Rough figures, taken from calculations and perturbed at random

{"compound": "zinc blende gallium(III) phosphide", "space_group": "F-43m", "system": "vacancy–nitrogen defect pair (V(Ga)–N(P))", "method": "approximate HSE", "remark": "N_P–v_Ga can rearrange into a lower defect", "(-2/-1) thermodynamic transition level above the valence band edge [eV]": 0.8}
{"compound": "alpha-aluminum oxide", "space_group": "R-3c", "system": "vacancy–chlorine defect pair (V(Al)–Cl(O))", "method": "approximate HSE", "remark": "Cl_O–v_Al can rearrange into a lower defect", "(-2/-1) thermodynamic transition level above the valence band edge [eV]": 2.14}
{"compound": "diamond cubic silicon", "system": "platinum–boron defect pair (Pt(Si)–B(Si))", "method": "approximate HSE", "(-1/0) thermodynamic transition level below the conduction band edge [eV]": 0.47}
{"compound": "wurtzite gallium(III) nitride", "space_group": "P63mc", "system": "interstitial hydrogen (H(i))", "method": "approximate HSE", "(-1/+1) thermodynamic transition level above the valence band edge [eV]": 2.45}
{"compound": "h-BN", "space_group": "P63/mmc", "system": "Si on B's site next to Si on B's site", "method": "approximate HSE", "complex binding energy for Si(B)^{+1} + Si(B)^{+1} -> (Si(B)–Si(B))^{+2} (> 0 is attractive) [eV]": -0.98}
{"compound": "4H-SiC", "space_group": "P63mc", "system": "vanadium (V, which isn't a vacancy) on Si's site next to a vacancy of Si", "method": "approximate HSE", "remark": "vanadium_Si–v_Si(0) can rearrange into a lower defect; vanadium_Si–v_Si can rearrange into a lower defect; v_Si can rearrange into a lower defect", "complex binding energy for neutral defects (> 0 is attractive) [eV]": 0.94}
{"compound": "germanium-I", "system": "lithium–carbon defect pair (Li(i)–C(Ge))", "method": "approximate HSE", "complex binding energy for neutral defects (> 0 is attractive) [eV]": 0}
{"compound": "Si2N2O", "space_group": "Cmc21", "system": "F on O's site next to F on O's site", "method": "approximate HSE", "complex binding energy for F(O)^{+1} + F(O)^{+1} -> (F(O)–F(O))^{+2} (> 0 is attractive) [eV]": -0.02}
{"compound": "tetragonal rutile stannic oxide", "system": "hydrogen–tantalum defect pair (H(i)–Ta(Sn))", "method": "approximate HSE", "complex binding energy for Fermi level in the middle of the gap (> 0 is attractive) [eV]": -0.36}
{"compound": "HfO2", "space_group": "Pca21", "system": "N on O's site next to Si on Hf's site", "method": "approximate HSE", "remark": "some electrons of N_O–Si_Hf(-3) may be the host's own", "complex binding energy for N(O)^{-1} + Si(Hf)^{-2} -> (N(O)–Si(Hf))^{-3} (> 0 is attractive) [eV]": -0.36}
{"compound": "zincite (zinc(II) oxide)", "system": "indium–gallium defect pair (In(Zn)–Ga(Zn))", "method": "approximate HSE", "complex binding energy for Ga(Zn)^{+1} + In(Zn)^{+1} -> (Ga(Zn)–In(Zn))^{+2} (> 0 is attractive) [eV]": -0.54}
{"compound": "HZO (HfZrO4)", "space_group": "Pc", "system": "silicon–scandium defect pair (Si(Hf)–Sc(Hf)), modeled as an ordered alloy", "method": "approximate HSE", "remark": "some electrons of Sc_Hf–Si_Hf(-3) may be the host's own; some electrons of Si_Hf(-2) may be the host's own", "complex binding energy for Sc(Hf)^{-1} + Si(Hf)^{-2} -> (Sc(Hf)–Si(Hf))^{-3} (> 0 is attractive) [eV]": -0.3}
{"compound": "α-quartz silicon dioxide", "system": "sulfur–nitrogen defect pair (S(O)–N(O))", "method": "approximate HSE", "remark": "the host may rearrange around N_O–S_O(+3); N_O–S_O(+3) may not be converged; the host may rearrange around N_O–S_O(+2)", "(+2/+3) thermodynamic transition level above the valence band edge [eV]": -0.09}
{"compound": "bixbyite indium(III) oxide", "system": "titanium–gallium defect pair (Ti(In)–Ga(In))", "method": "approximate HSE", "complex binding energy for Ga(In)^{0} + Ti(In)^{+1} -> (Ga(In)–Ti(In))^{+1} (> 0 is attractive) [eV]": 0.07}
{"compound": "rhombohedral lithium tantalate", "space_group": "R3c", "system": "diffusion of interstitial hydrogen, q=+1", "method": "approximate HSE", "migration energy barrier along the [1 -1 -1] direction [eV]": 0.91}
{"compound": "monoclinic gallium(III) oxide", "system": "tin–indium defect pair (Sn(Ga)–In(Ga))", "method": "approximate HSE", "complex binding energy for In(Ga)^{0} + Sn(Ga)^{+1} -> (In(Ga)–Sn(Ga))^{+1} (> 0 is attractive) [eV]": 0.15}
{"compound": "2H-tungsten diselenide", "space_group": "P63/mmc", "system": "vacancy–oxygen defect pair (V(W)–O(Se))", "method": "approximate HSE", "complex binding energy for O(Se)^{0} + V(W)^{-2} -> (O(Se)–V(W))^{-2} (> 0 is attractive) [eV]": 0.55}
{"compound": "ZnTe", "space_group": "F-43m", "system": "Al on Zn's site next to Al on Zn's site", "method": "approximate HSE", "complex binding energy for Al(Zn)^{+1} + Al(Zn)^{+1} -> (Al(Zn)–Al(Zn))^{+2} (> 0 is attractive) [eV]": -0.31}
{"compound": "rhombohedral LAO", "space_group": "R-3c", "system": "diffusion of interstitial tin, q=0", "method": "approximate r²SCAN", "remark": "r2SCAN's barrier changed by -0.60 eV from the smaller supercell to the larger, so it may not be converged in the cell's size", "3D migration barrier [eV]": 2.11}
{"compound": "diamond-cubic carbon", "space_group": "Fd-3m", "system": "diffusion of interstitial oxygen, q=0", "method": "approximate r²SCAN", "3D migration barrier [eV]": 3.39}
{"compound": "monoclinic zirconium dioxide", "space_group": "P21/c", "system": "nitrogen–fluorine defect pair (N(O)–F(O))", "method": "approximate HSE", "remark": "F_O–N_O(+6) may not be converged", "complex binding energy for F(O)^{+1} + N(O)^{+5} -> (F(O)–N(O))^{+6} (> 0 is attractive) [eV]": -0.71}
{"compound": "BeO", "space_group": "P63mc", "system": "La migration by the interstitial mechanism, wurtzite, charge +3", "method": "approximate r²SCAN", "3D migration barrier [eV]": 2.95}
{"compound": "orthorhombic yttrium trifluoride", "space_group": "Pnma", "system": "diffusion of interstitial silicon, q=0", "method": "approximate r²SCAN", "migration energy barrier along the [0 1 0] direction [eV]": 0.65}
{"compound": "CuAu-type InGaAs2", "system": "vacancy–tellurium defect pair (V(In)–Te(As)), modeled as an ordered alloy", "method": "approximate HSE", "remark": "v_In can rearrange into a lower defect", "complex binding energy for Te(As)^{+1} + V(In)^{-2} + e⁻ -> (Te(As)–V(In))^{-2} (> 0 is attractive) [eV]": 1.43}